B8 Hf7 O32 Tc1 [No. 121]
functional: ML-r2SCANh
predicted band gap Eg: 2.3 eV

Ba2SrLa3Ag3Te6S3 [Pnma]
functional: ML-r2SCAN+rVV10
predicted band gap Eg: 1.2 eV